Surrogate-model predictions

formula & space group & system & functional & remark & result \\
\hline
monoclinic hafnia & P2_1/c & F(O)–Mo(Hf) complex & ML-predicted HSE06 hybrid DFT & shallow levels aren't counted & (+1/0) donor level above the valence band 4.18 eV \\
w-aluminum nitride & - & As(N)–Be(Al) complex & estimated HSE06 hybrid DFT & shallow levels aren't counted & (+4/+3) transition level above the valence band 0.25 eV \\
4H-silicon carbide & - & Al(Si)–Cl(C) complex & surrogate HSE06 hybrid DFT & shallow levels aren't counted & (0/-1) acceptor level above the valence band 2.94 eV \\
hexagonal lanthana & P-3m1 & In(La)–Mn(i) complex & ML-estimated HSE06 hybrid DFT & shallow levels aren't counted & (+4/+3) transition level above the valence band 1.45 eV \\
α-gallium(III) nitride & - & Mn(Ga)–Zn(Ga) complex & estimated HSE06 hybrid DFT & shallow levels aren't counted & (+1/0) donor level above the valence band 0.86 eV \\
α-aluminum oxide & - & F(O)–Li(Al) complex & ML-predicted HSE06 hybrid DFT & shallow levels aren't counted & (0/-1) acceptor level above the valence band 1.14 eV \\